# Machine-learning estimates for known or invented materials

Formula; Space group; Case; Functional; Migration energy ΔEm [eV]
Sr2ZnSb2; Ibam; Sb migration by the interstitial mechanism, path: the easiest; ML-HSE06 on a learned potential's paths; 0.49
Ca3Ti2O7 (calcium titanium oxide); I4/mmm, #139; migration of the O vacancy, ion charge: -2, path: the easiest; ML-r2SCAN on a learned potential's paths; 0.65